Calculated results with some random noise added

Sn on In's site next to interstitial H in CuAu-I ordered InGaAs2 (P-4m2) (an ordered alloy) was studied in approximate HSE06, where its E_b (isolated defects minus complex) for Sn_In^{•} + H_i^{•} -> (Sn_In–H_i)^{••} equals -0.24 eV.